Machine-learning estimates, not calculations

Q: What does ML-r2SCAN+rVV10 give for a cubic YIr2(110)/B2 PrMg(110) junction?
A: The work of separation per unit area is 3.52 J/m^2.

Task: estimate the ML-r2SCAN+rVV10 result for a tetragonal Ti5Si4(001)/tetragonal palladium sulfide (001) junction (remark: this method failed a lab check: work of separation).
Answer: work of separation per unit area 3.63 J/m^2

Q: What does ML-r2SCAN+rVV10 give for an orthorhombic LaRh(010)/tetragonal tin(IV) fluoride (001) junction (remark: this method failed a lab check: work of separation)?
A: The work of separation per unit area is 3.97 J/m^2.

Q: What does ML-r2SCAN+rVV10 give for a cubic tin telluride (100)/tetragonal zinc fluoride (110) junction?
A: The work of separation per unit area is 0.41 J/m^2.